gallium zinc tin oxide glass (Zn/(Ga+Zn+Sn) = 0.11, Sn/(Ga+Zn+Sn) = 0.09) by ML-r²SCAN (remark: a learned potential made the glass) → static relative permittivity 12
As–Te–Se–S glass (31 at.% As, 7 at.% Te, 56 at.% Se and 6 at.% S) by ML-r²SCAN (remark: a learned potential made the glass) → static relative permittivity 12